Output of a DFT surrogate for known or invented materials.

| compound | method | interface energy E_int [J/m²] |
|---|---|---|
| film of ScAs on AlSb(110) | ML-r2SCAN | 0.87 |
| film of Ni₃Si on GaN(0001) | ML-r2SCAN | 1.85 |
| Au3Cu on GaN(000-1) | ML-r2SCAN | 1.22 |
| film of ScSb on 4H-SiC(0001̄) | ML-r2SCAN | 1.66 |
| film of MoNi₄ on 3C-SiC(110) | ML-r2SCAN | 1.65 |
| film of VRh on Ga₂AsSb(110) | ML-r2SCAN | 0.31 |
| film of RhGa on F-terminated diamond(111) | ML-r2SCAN | -4.43 |
| film of CaSi₂ on O-terminated diamond(001) | ML-r2SCAN | -4.30 |
| film of Sb on CdZnTe₂(001) | ML-r2SCAN | 0.57 |
| AuZn on ZnO(000-1) | ML-r2SCAN | 0.77 |
| film of TiCr₂ on GaSb(110) | ML-r2SCAN | 0.56 |
| VIr on SiGe(001) | ML-r2SCAN | 0.63 |
| film of Sc₅Sn₃ on Ge(110) | ML-r2SCAN | -0.58 |
| film of TaS₂ on 3C-SiC(110) | ML-r2SCAN | 1.65 |
| TiIr on BP(110) | ML-r2SCAN | 1.14 |
| film of TiAl on Si(110), with Pt segregation | ML-r2SCAN | -0.27 |